Compound  Space group  Case  Theory  Remark  Transition level above valence band (0/-1) [eV]
Ag2MgGeO4  I-4  N on O's site  ML-r2SCAN with HSE06 band edges  further charges may be stable  1.91
triclinic GeZr3O8  P1  vacancy on the O sublattice  ML-r2SCAN with HSE06 band edges  further charges may be stable  4.86